Learned estimates of DFT results for materials that may not exist.

According to ML-HSE06 + spin-orbit coupling, the InGaAs (In content 56.25%)–InP heterointerface, strained to GaAs (001) (remark: this method failed a lab check) has a hole barrier from the first layer into the second of 0.50 eV.